Rough figures, taken from calculations and perturbed at random.

For Li_i migration in rutile titanium dioxide (P4_2/mnm, 1+ charge state) (remark: The lowest form's or the saddle's largest moves, in the smaller cell and then in HSE06, add up to over 0.8 Å, so HSE06's value is less sure), we find the approximate r²SCAN migration energy (Em) parallel to [0 0 1] to be 0.04 eV.
We consider a complex of carbon at the oxygen position and zinc at the gallium position in monoclinic gallium oxide, for which the approximate HSE06 Eb for C_O⁻ + Zn_Ga⁻ -> (C_O–Zn_Ga)²⁻ (positive if bound) is -0.96 eV.
According to approximate r²SCAN+rVV10 with HSE06 band edges, the n-type Schottky barrier for monoclinic Al2O3(100) contacted by Heusler Co2FeSi(100) (remark: this method failed a lab check: a barrier's change between two metals on one substrate) equals 1.6 eV.
This section concerns a nitrogen monovacancy in wurtzite aluminum nitride, whose transition level ε(3+/2+) measured from the VBM in approximate HSE06 is about 1.10 eV.
Q: What is the approximate r²SCAN segregation energy from bulk GaAs for O as an interstitial at the interface of GaAs on Ge(001) (1.55×10¹⁴ per cm²) (remark: a nearly equal site gives another shift)? A: about -0.56 eV.
Entry for a complex of hafnium at the aluminum position and hafnium at the aluminum position in rhombohedral perovskite lanthanum aluminate (remark: the host may rearrange around Hf_Al–Hf_Al(0)): approximate HSE06 metastable transition level ε(+/0) measured from the VBM = about 4.68 eV.
Density functional theory with approximate r²SCAN+rVV10 with HSE06 band edges puts the band offset CBM(SnTe) − CBM(MgH2) for tetragonal MgH2(100) covered by cubic SnTe(100) at about -1.2 eV.
At the approximate HSE06 level, the transition level ε(2+/0) measured down from the CBM for Al on Ge's site next to Y on Ge's site in alpha-quartz GeO2 (P3121) (remark: Al_Ge–Y_Ge can rearrange into a lower defect; the host may rearrange around Al_Ge–Y_Ge(+2)) is 5.46 eV.
The approximate HSE06 data give the transition level ε(0/−) measured from the VBM for Si on As's site next to Si on As's site in zinc-blende GaAs (F-43m) as 0.05 eV.
Question: For a complex of germanium at the aluminum position and zinc at the aluminum position in sapphire (alumina), what is the metastable transition level ε(−/2−) measured from the VBM in approximate HSE06? Answer: 5.55 eV.
Checked the approximate HSE06 + spin-orbit coupling band offset CBM(In0.0625Al0.9375As0.4375Sb0.5625) − CBM(In0.25Al0.75As) for the Al0.75In0.25As/In0.0625Al0.9375As0.4375Sb0.5625 heterojunction grown on InP(110) and got about 0.12 eV.
Density functional theory with approximate r²SCAN puts the energy at the substitutional site in the sixth Si atomic layer relative to the main interface site for Tl replacing Ge or Si at the interface between Ge and the Si(111) substrate (1.95×10¹⁴ per cm²) at about 0.38 eV.
Approximate r²SCAN upper limit on E_mig for 3D diffusion for Fe_i migration in rutile tin dioxide (P4_2/mnm, 3+ charge state, unpaired electrons: 5): 2.5 eV.
In the approximate r²SCAN description of La_i migration in ordered crystalline IGZO (P2/m, 3+ charge state) (remark: In r2SCAN another form that isn't compact lies up to 0.5 eV below the one that the barrier counts from), the migration energy (Em) parallel to [0 1 0] is about 2.1 eV.
Approximate r²SCAN with HSE06 band edges | a ZrIr3/InP(001) Schottky junction (remark: this method failed its lab check) | p-type Schottky barrier | about 1.6 eV
For a complex of carbon at the oxygen position and nitrogen at the oxygen position in monoclinic ordered Hf0.5Zr0.5O2 (Pc, an ordered alloy) (remark: a level of C_O–N_O may be missing), we find the approximate PBE0 Eb for C_O²⁺ + N_O⁻ -> (C_O–N_O)⁺ (positive if bound) to be about 2.63 eV.
In the case of the Sr0.5Pb0.5Zr0.75Ti0.25O3/LaLuO3 heterojunction grown on Sr0.5Pb0.5Zr0.75Ti0.25O3(001) (remark: this method failed a lab check: barrier for electrons), the band offset CBM(LaLuO3) − CBM(Sr0.5Pb0.5Zr0.75Ti0.25O3) from approximate dielectric-dependent hybrid + spin-orbit coupling is about 2.90 eV.
